Surrogate-model predictions

We ran ML-estimated hybrid DFT (HSE06) on S on N's site next to interstitial Na in wurtzite AlN [P63mc] (remark: shallow levels aren't counted) and found that its transition level above valence band (+1/0) is 4.81 eV.
We ran ML-predicted hybrid DFT (HSE06) on a carbon–tungsten defect pair (C_O–W_Hf) in polar orthorhombic hafnium(IV) oxide [Pca21, no. 29] and found that its binding energy (positive if they attract) (C_O(+4) + W_Hf(+2) → C_O–W_Hf(+6)) is -0.06 eV.
We ran surrogate hybrid DFT (HSE06) on a phosphorus–yttrium defect pair (P_O–Y_Si) in zircon (ZrSiO4) and found that its binding energy (positive if they attract) (P_O(+1) + Y_Si(-1) → P_O–Y_Si(0)) is 1.24 eV.
When diffusion of zinc-site tungsten via zinc vacancies in zincblende zinc monosulfide [F-43m, no. 216] (q = 0) is calculated with ML-DFT (r2SCAN), the migration barrier is 1.92 eV.